# Approximate values from a learned model (not calculations)

La and V on each other's sites in VLa2 (P6222) (charge: 0) was studied in ML-r2SCAN, where its defect formation energy E_form of a closely spaced antisite pair equals 1.30 eV.
Rb3ErHg4Se4S3 (P-1, No. 2) was studied in ML-r2SCAN, where its formation energy equals -1.00 eV per atom.
Ba7Sr11Ca15 (I4/mmm) was studied in ML-r2SCAN, where its ρ(300 K) equals 66 uOhm cm.
CaPr2Te2Ir3 (10-1) (P2_1/m, No. 11) was studied in an ML model of the study of adsorption in HSE06 (starting from r²SCAN+rVV10's structures), where its H adsorption energy (HSE06) equals -0.85 eV.
Within ML-r2SCAN, Mo2CoPt8 (C2/m) is found to have a compression modulus of 268 GPa.
Within ML-r2SCAN, Au solute in Pt at 400 K is found to have a Gibbs free energy of grain boundary segregation of -0.19 eV.
Within ML-r²SCAN+rVV10, amorphous Sb52Si20Te28 (remark: a learned potential made the glass) is found to have a Young's modulus of elasticity of 29.5 GPa.
glassy ZrO2-Al2O3 (27.4 mol% Al2O3, balance ZrO2) was studied in ML-r²SCAN+rVV10 (remark: a learned potential made the glass), where its mass density ρm equals 4.67 g/cm^3.
Within ML-r²SCAN+rVV10, BaInAlSe4 (P4/nbm, No. 125) (at 300 K) is found to have an isotope-pure lattice thermal conductivity (LTC) of 2.41 W/mK.
Within ML-HSE06, MnSn2CeO8 (Cmmm, No. 65) is found to have a high-frequency dielectric constant of 5.10.
The (11-20) surface plane of niobium monoselenide (NbSe) (P-6m2, No. 187) was studied in ML-r2SCAN, where its electron work function equals 3.92 eV.
Al2Ga3N11O35 (2-10) (P-1, No. 2) (from the bulk band edges) was studied in ML-HSE06, where its IP equals 9.27 eV.
A neutral vacancy on the Cd sublattice (V_Cd) in Cd3S2Se (Cc, No. 9) (Cd-rich) was studied in ML-r²SCAN+rVV10, where its formation enthalpy equals 3.99 eV.
glassy Ga49S28Se5Si18 was studied in an ML model of a learned potential, where its ρ_mass equals 3.81 g/cm^3.
a-B15Co12Fe63P10 was studied in ML-r2SCAN (remark: a learned potential made the glass), where its mass density ρm equals 7.27 g/cm^3.
Within ML-r2SCAN, NdGd3Ag4O8 (Pc, No. 7) is found to have a modulus of elasticity in shear of 23.7 GPa.
CaLaCo4As4 (P4/mmm, No. 123) was studied in ML-r2SCAN, where its modulus of elasticity in shear equals 55 GPa.
Within ML-r2SCAN, Zr3Cu16W21 (P-4m2, No. 115) is found to have a mean linear CTE at room temperature of 6.9 ppm/K.
CsRbV2Fe2Ag2O10 (101) (Iba2, No. 45) was studied in ML-r²SCAN+U, where its IP equals 4.71 eV.
Within ML-r²SCAN+rVV10 with HSE06 band edges, Cl substituting for O (Cl_O) in C9H7NO4Zn (C2/c, No. 15) (remark: further charges may be stable) is found to have an ε(0/+) − Ev of 2.91 eV.
Within ML-r2SCAN, the ZnO(0001)–YAg interface is found to have an interfacial energy γ of -5.09 J m-2.
Within ML-r2SCAN, the SnRh/amorphous Al2O3 interface (remark: a learned potential made the glass) is found to have a rigid work of separation of 0.43 J m-2.
Within ML-PBEsol with spin–orbit coupling, Y8Ge5S (I-4, No. 82) is found to have a ρ(300 K) of 186 uOhm cm.
Within ML-r²SCAN with HSE06 band edges, As on F's site in SrZnF4 (I41/a) (remark: further charges may be stable) is found to have an ε(−/0) − Ev of 4.71 eV.